Approximate values from a learned model for materials that may not exist (not first-principles results)

With ML-HSE, we obtain for Ba$_7$FeGe$_{14}$Pt$_{10}$V$_{12}$ [Amm2, #38] a predicted E$_{gap}$ of 0.00 eV.
Calculations on the interface between Mo$_5$Si$_3$ and In$_2$AsP (001) with ML-r²SCAN yield a specific interface energy γ$_i$ of 1.25 J/m^2.
With ML-r2SCAN with HSE06 band edges, we obtain for Br on O's site in Ca2Ir3O8 [C2/m] (in the growth that favours it most) (remark: further charges may be stable) a formation energy for E$_F$ in the middle of the band gap of 2.22 eV.
With ML-r²SCAN, we obtain for FeNi$_2$Ru [F-43m, #216] a modulus of rigidity (G) of 82 GPa.
Calculations on Ag$_2$Se$_2$SnTe [Cc, #9] with ML-HSE yield a predicted E$_{gap}$ of 0.68 eV.
Calculations on KTaO$_3$/Ba$_{0.5}$Pb$_{0.5}$Zr$_{0.75}$Ti$_{0.25}$O$_3$, (001) orientation, at the in-plane lattice constant of SrTiO$_3$ with an ML model of a dielectric-dependent hybrid+SOC (remark: this method failed a lab check) yield a CBO (Ba$_{0.5}$Pb$_{0.5}$Zr$_{0.75}$Ti$_{0.25}$O$_3$ relative to KTaO$_3$) of 0.59 eV.
Calculations on the (310) surface of ScZn [Pm-3m] with ML-r²SCAN yield a γ$_{surf}$ of 1.64 J/m^2.
Calculations on the interface between Au (001) and K2NiF4-type Sr$_2$TiO$_4$ (001) with ML-r2SCAN+rVV10 with HSE06 band edges yield an n-SBH of 1.66 eV.
Calculations on Fe6GePPt8 [Cmmm] with ML-r²SCAN yield a ΔH$_f$ of -0.31 eV per atom.
With ML-r²SCAN, we obtain for FeMgW$_2$ [P4/nmm, #129] a modulus of rigidity (G) of 71 GPa.
With ML-r2SCAN+D4, we obtain for HgS$_3$Te [P3$_1$, #144] a ΔH$_f$ of -0.05 eV per atom.
Calculations on Ni2ZnH6 [P42/mnm] with ML-HSEsol yield a predicted E$_{gap}$ of 0.00 eV.
Calculations on the interface between Ba (110) and wolframite-type MgWO$_4$ (010) with ML-r2SCAN+rVV10 with HSE06 band edges yield an n-SBH of 0.35 eV.
Calculations on the (10-10) facet of CaMgPt$_2$Si$_2$ [P-3m1, #164] with ML-r²SCAN yield a γ$_{surf}$ of 1.39 J/m^2.
With ML-HSE06+SOC, we obtain for In$_{0.375}$Al$_{0.5}$Ga$_{0.125}$N/Al$_x$Ga$_{1-x}$N (x = 0.3125), (0001) orientation, at the in-plane lattice constant of ZnO (remark: this method failed a lab check) a VBO (In$_{0.375}$Al$_{0.5}$Ga$_{0.125}$N relative to Al$_{0.3125}$Ga$_{0.6875}$N) of 0.22 eV.
Calculations on As replacing Ge in GeS$_2$ [I4$_1$/acd, #142] with ML-DD-RSH-CAM (remark: further charges may be stable) yield a charge-state transition level (+1/0) referenced to the VBM of 2.33 eV.
Calculations on an O vacancy in β-Ba$_2$O$_4$Ti (under the most favorable growth conditions for the defect) with ML-r2SCAN with HSE06 band edges (remark: further charges may be stable) yield a formation energy for E$_F$ in the middle of the band gap of -0.89 eV.
With ML-HSE, we obtain for GeS$_2$SiY$_4$ [P6$_3$/mmc, #194] a predicted E$_{gap}$ of 0.00 eV.
Calculations on the ZrS$_2$ monolayer/Hf (0001) interface with ML-r2SCAN+rVV10 with HSE06 band edges (remark: this method failed a lab check) yield an n-SBH of 0.61 eV.
With ML-r2SCAN+rVV10, we obtain for TaSe$_2$ in bilayer form (remark: this method failed a lab check) a work of adhesion of 0.359 J/m^2.
With ML-r2SCAN+rVV10 with HSE06 band edges, we obtain for a C2/m TaSb$_2$ (20-1) contact on F-43m CdTe (110) (remark: this method failed a lab check) an n-SBH of 0.40 eV.
With ML-r²SCAN, we obtain for CEuFSc [P4/nmm, #129] a ΔH$_f$ of -1.85 eV per atom.
Calculations on Cd$_x$Mg$_{1-x}$Te (x = 0.3125)/Hg$_{0.375}$Mg$_{0.625}$S$_{0.4375}$Te$_{0.5625}$, (001) orientation, at the in-plane lattice constant of Al$_{0.75}$Ga$_{0.25}$Sb with ML-HSE06+SOC (remark: this method failed a lab check) yield a CBO (Hg$_{0.375}$Mg$_{0.625}$S$_{0.4375}$Te$_{0.5625}$ relative to Cd$_{0.3125}$Mg$_{0.6875}$Te) of -0.98 eV.
With ML-r²SCAN, we obtain for the interface between TaCo$_2$Ga and β-Ga$_2$O$_3$ (-201) a specific interface energy γ$_i$ of 1.42 J/m^2.
Calculations on TaAl5NiH2F2 [P2/m] with ML-r²SCAN yield a predicted E$_{gap}$ of 0.00 eV.
With ML-r2SCAN with HSE06 band edges, we obtain for interstitial O in BaAg2TiO4 [I222] (remark: further charges may be stable) a charge-state transition level (+1/0) referenced to the VBM of 0.12 eV.
Calculations on crystalline Ag3Cu on amorphous HfO2 with ML-r²SCAN (remark: a learned potential made the glass) yield an unrelaxed interfacial separation energy per unit area of 0.57 J/m^2.
Calculations on the interface between Pd (001) and zircon-type YPO$_4$ (100) with ML-r2SCAN+rVV10 with HSE06 band edges yield an n-SBH of 4.22 eV.
Calculations on the (121) surface of CaPbO3 [Imma] with ML-r²SCAN yield a γ$_{surf}$ of 0.94 J/m^2.
With ML-r2SCAN+rVV10, we obtain for LaGaAlO$_x$ glass (La:Ga:Al = 60:27:13) (remark: a learned potential made the glass) an E$_{form}$ of -3.24 eV per atom.
Calculations on the (10-11) facet of CdHf$_2$N [P6$_3$/mmc, #194] with ML-r²SCAN yield a WF of 3.89 eV.
With ML-r2SCAN+rVV10, we obtain for CaLaBiS4 [C2/m] a bulk elastic modulus of 57 GPa.